Estimated by a model fitted to DFT

We ran surrogate HSE06 on the first-neighbour pair formed by N substituting for O and a single Y atom replacing In in bixbyite In2O3 [Ia-3] (remark: shallow levels aren't counted) and found that its E_C − ε(+2/+1) is 1.01 eV. When vacancy-assisted W on Ni sites (with V_Ni) in NiSi [Pnma] (orthorhombic) is calculated with estimated r2SCAN, the migration barrier is 2.54 eV. We ran ML-HSE06 on substitutional iodine on the oxygen sublattice next to tin replacing a zinc atom in zincite (ZnO) and found that its reaction energy gain for I_O(+1) + Sn_Zn(+2) → I_O–Sn_Zn(+3) is -1.19 eV. When interstitial Fe carrying total charge +2 in ZnTe [F-43m] (zinc-blende) is calculated with surrogate r2SCAN, the energy barrier for diffusion (excluding formation) is 0.46 eV. We ran ML-r2SCAN on Zn-site Sc with an adjacent Zn vacancy with charge -1 in ZnS (zinc-blende) and found that its energy barrier for diffusion (excluding formation) is 1.44 eV. We ran ML-estimated HSE06 on a complex of the Na_i defect and Ti occupying one B site at nearest-neighbour separation in BN [F-43m] and found that its binding energy (positive if they attract) (Fermi level at the valence band's top) is -0.32 eV. We ran ML-estimated HSE06 on the F_O-Hf_Mg complex in rock-salt MgO (remark: shallow levels aren't counted) and found that its transition level above valence band (+3/+2) is 4.63 eV. When Ga_int [+3] in CaF2 [Fm-3m] (fluorite-type) is calculated with ML-estimated HSE06, the migration barrier is 1.93 eV. When C at a Ge site paired with a Cl_i interstitial in germanium is calculated with ML-predicted HSE06 (remark: shallow levels aren't counted), the +1/0 charge-state transition energy above the VBM is 0.59 eV. We ran surrogate HSE06 on a Si_Y substitution next to a potassium atom at an interstitial site in bixbyite Y2O3 and found that its complex binding energy with E_F at mid-gap is 0.41 eV. We ran ML-predicted HSE06 on Si at a C site next to a V_C vacancy in 4H-SiC and found that its complex binding energy with E_F at mid-gap is 0.93 eV. When diffusing Pt interstitials in the +4 charge state in bixbyite Sc2O3 is calculated with ML-predicted r2SCAN, the diffusion barrier is 2.22 eV.